Predictions of a model fitted to DFT for materials that may not exist (not first-principles results):

film of tetragonal MoO2(001) on orthorhombic GeS(100), coincidence cell 2; ML-r²SCAN+rVV10 with HSE06 band edges (remark: this method failed a lab check); electron barrier height 0.9 eV
P63/mmc Zr(0001) on Fm-3m CaO(100), fit 2; ML-r²SCAN+rVV10 with HSE06 band edges (remark: this method failed a lab check); electron barrier height 1.0 eV
film of tetragonal NbP(101) on bixbyite Lu2O3(110); ML-r²SCAN+rVV10 with HSE06 band edges (remark: this method failed a lab check); electron barrier height 2.0 eV
film of orthorhombic MoP2(021) on rhombohedral Ca2Pt3O8(0001); ML-r²SCAN+rVV10 with HSE06 band edges (remark: this method failed a lab check); electron barrier height 1.7 eV
P-6m2 WC(11-20) on F-43m CdS(110); ML-r²SCAN+rVV10 with HSE06 band edges (remark: this method failed a lab check); electron barrier height 0.0 eV
film of B2 NdCd(100) on orthorhombic TiP2S6(100); ML-r²SCAN+rVV10 with HSE06 band edges (remark: this method failed a lab check; 4f levels left out); electron barrier height 0.5 eV
Cmmm Nb5B6(010) on Fm-3m Li2O(111); ML-r²SCAN+rVV10 with HSE06 band edges (remark: this method failed a lab check); electron barrier height 2.2 eV
film of TaN(10-11) (P-62m) on cubic Cs2SnCl6(110); ML-r²SCAN+rVV10 with HSE06 band edges (remark: this method failed a lab check); electron barrier height 0.2 eV
film of 3C-Ag(100) on hexagonal BaAgSb(11-20); ML-r²SCAN+rVV10 with HSE06 band edges (remark: this method failed a lab check); electron barrier height 0.3 eV
film of trigonal PtSe2(0001) on orthorhombic Bi2SiO5(100); ML-r²SCAN+rVV10 with HSE06 band edges (remark: this method failed a lab check); electron barrier height 1.1 eV
film of tetragonal TaO2(100) on monoclinic AlNbO4(20-1), coincidence cell 3; ML-r²SCAN+rVV10 with HSE06 band edges (remark: this method failed a lab check); electron barrier height 1.5 eV
film of anti-ThCr2Si2-type Gd2BiO2(001) on hexagonal Si3N4(10-10); ML-r²SCAN+rVV10 with HSE06 band edges (remark: this method failed a lab check; 4f levels left out); electron barrier height 3.3 eV
film of orthorhombic CuSe2(010) on tetragonal CuGaS2(110); ML-r²SCAN+rVV10 with HSE06 band edges (remark: this method failed a lab check); electron barrier height 1.5 eV
P63/mmc Ti2AlC(0001) on Fm-3m SrO(100); ML-r²SCAN+rVV10 with HSE06 band edges (remark: this method failed a lab check); electron barrier height 0.5 eV
film of trigonal TiTe2(0001) on rhombohedral LaAlO3(10-14), coincidence cell 2; ML-r²SCAN+rVV10 with HSE06 band edges (remark: this method failed a lab check); electron barrier height 2.7 eV
film of cubic PtAl(110) on monoclinic Ta2O5(100); ML-r²SCAN+rVV10 with HSE06 band edges (remark: this method failed a lab check); electron barrier height 0.4 eV
Pm-3m LuMg(100) on Fm-3m Cs2SnCl6(100); ML-r²SCAN+rVV10 with HSE06 band edges (remark: this method failed a lab check); electron barrier height 0.6 eV
Fd-3m ScNi2(110) on R-3m Bi2Te3(0001); ML-r²SCAN+rVV10 with HSE06 band edges (remark: this method failed a lab check); electron barrier height -0.5 eV
film of ζ-Fe2N-type W2C(010) on orthorhombic MgB4(001); ML-r²SCAN+rVV10 with HSE06 band edges (remark: this method failed a lab check); electron barrier height 0.8 eV
Cmcm Zr3AlN(001) on P63/mmc MnTe(10-12); ML-r²SCAN+rVV10 with HSE06 band edges (remark: this method failed a lab check); electron barrier height 0.5 eV
P42/mnm TaO2(101) on C2/c Ta2O5(100); ML-r²SCAN+rVV10 with HSE06 band edges (remark: this method failed a lab check); electron barrier height 0.5 eV
film of full-Heusler Co2FeAl(100) on rhombohedral ZnTiO3(10-14); ML-r²SCAN+rVV10 with HSE06 band edges (remark: this method failed a lab check); electron barrier height 1.1 eV
film of rhombohedral Ni3S2(10-11) on cubic InSb(110); ML-r²SCAN+rVV10 with HSE06 band edges (remark: this method failed a lab check); electron barrier height -0.1 eV
film of tetragonal Hf3Ge(100) on t-ZrO2(001), coincidence cell 2; ML-r²SCAN+rVV10 with HSE06 band edges (remark: this method failed a lab check); electron barrier height 0.9 eV